Properties predicted by machine learning

ML-r2SCAN predicts that BaO₄Cd (P-6) has an estimated band-gap energy of 1.81 eV.
ML-r2SCAN predicts that Na₃IrO₄ (Cmmm) has an estimated band-gap energy of 0.65 eV.